Neural-network predictions for materials that may not exist (not calculations)

According to ML-HSE06 + spin-orbit coupling, the junction between In0.25Ga0.75As0.3125Sb0.6875 and In0.4375Al0.5625P0.625Sb0.375, coherently strained to (001)-oriented GaAs0.125Sb0.875 (remark: this method failed a lab check) has an electron barrier from the first layer into the second of 0.5 eV. At the ML-r2SCAN meta-GGA level, Cs2K2OsO4 in C2/m shows a mean electron mass of 12 m_e.